Surrogate-model predictions

According to ML-HSE06, O at an interstitial site paired with the I_O substitutional defect at nearest-neighbour distance in monoclinic HfO2 (space group P21/c) has a E_B (neutral) of 3.54 eV. According to estimated r2SCAN, interstitial S atoms in charge state -2 in 3C-SiC has a migration barrier of 1.82 eV. At the ML-estimated HSE06 level, Y at a site normally held by Ga immediately neighbouring Ag substituting for Ga in wurtzite GaN shows a binding energy when E_F lies at the valence band's top of 0.05 eV.